crystal	symmetry	functional	single-crystal elastic constant C66 [GPa]
K2Ba2C5O5	P-1	ML-r²SCAN	19.4